Calculated results with some random noise added

approximate HSE06 gives a complex of P on the N sublattice and Al occupying one Ga site at nearest-neighbour separation in α-GaN a transition level above valence band (+1/0) of 0.25 eV. approximate HSE06 predicts that Mg in place of one C atom in diamond has a location of ε(0/-1) above the valence band edge of 1.8 eV. approximate HSE06 gives Si at a site normally held by La and the O interstitial on neighbouring sites in hexagonal La2O3 a +1/-1 level, VBM-referenced of 2.05 eV. approximate HSE06 predicts that the V_O-V_Zr pair in Hf0.5Zr0.5O2 in hafnia's polar orthorhombic form, with Hf and Zr in alternate (001) planes (remark: the host may rearrange around v_O–v_Zr(+2); a lower state of v_O–v_Zr(+2) may be missing; the host may rearrange around v_O–v_Zr(+1)) has a location of ε(+2/+1) above the valence band edge of 1.32 eV.